Machine-learning estimates, not calculations

formula; symmetry; system; method; remark; result
α-quartz SiO₂; P3₂21; interstitial Na adjacent to an O self-interstitial; ML-estimated HSE06; shallow levels aren't counted; (+/0) thermodynamic transition level below the conduction band edge 5.02 eV
h-BN; -; N-on-B antisite adjacent to Si incorporated on the B sublattice; ML-predicted HSE06; shallow levels aren't counted; (0/-) thermodynamic transition level below the conduction band edge 1.61 eV
monoclinic HfO₂; -; P incorporated on the Hf sublattice adjacent to interstitial Na; ML-HSE06; shallow levels aren't counted; (2+/0) thermodynamic transition level below the conduction band edge 1.87 eV
theta-Al₂O₃; -; Ba incorporated on the Al sublattice adjacent to P incorporated on the Al sublattice; surrogate HSE06; shallow levels aren't counted; (-/3-) thermodynamic transition level below the conduction band edge 0.37 eV